Machine-learning estimates, not calculations

Task: estimate the surrogate r²SCAN+rVV10 result for Pm-3m MgPd(100) on F-43m SiGe(110) (remark: this method failed a lab check: work of separation).
Answer: work of separation 2.71 J/m²

Task: estimate the surrogate r²SCAN+rVV10 result for a SrNb₄O₆(001)/Pt₂Si(112) stack.
Answer: work of separation 1.89 J/m²

Task: estimate the surrogate r²SCAN+rVV10 result for Na(110) in contact with MgTiO₃(101̄4) (ilmenite type) (remark: this method failed a lab check: a work of adhesion's change between two substrates).
Answer: work of separation 0.65 J/m²

Q: What does surrogate r²SCAN+rVV10 give for a CoPt(001)/CoSi(100) stack?
A: The work of separation is 3.8 J/m².